# ML estimates for real and hypothetical materials (not calculations)

AgTiSnCl6 [C2, #5] by ML-r2SCAN+U+rVV10 → electron density of states mass 6.6 m_e
C6H8F5NaS [P-1, #2] by ML-r2SCAN+rVV10 → electron density of states mass 7.0 m_e
YVSe4 [P-1, #2] by ML-r2SCAN+rVV10 → electron density of states mass 3.1 m_e
RbNaGeSeS2 [C2/m, #12] by ML-r2SCAN+rVV10 → electron density of states mass 0.97 m_e
RaBa2Sb2 [P-3m1, #164] by ML-r2SCAN+rVV10 → electron density of states mass 0.92 m_e
RbCsRuCl6 [P312, #149] by ML-r2SCAN+rVV10 → electron density of states mass 14.8 m_e
RbBa3Br7 [C2/m, #12] by ML-r2SCAN+rVV10 → electron density of states mass 0.47 m_e
K2EuSi4O10F [P2_1/m, #11] by ML-r2SCAN → electron density of states mass 17.5 m_e
Li2MgSnCl6 [R3, #146] by ML-r2SCAN → electron density of states mass 2.45 m_e
YCo(CN)6 [P63/mmc] by ML-r2SCAN → electron density of states mass 2.48 m_e
Ca5PaN5 [C2/m, #12] by ML-r2SCAN → electron density of states mass 0.61 m_e
Ga2TeSe2 [R3m, #160] by ML-r2SCAN+rVV10 → electron density of states mass 0.240 m_e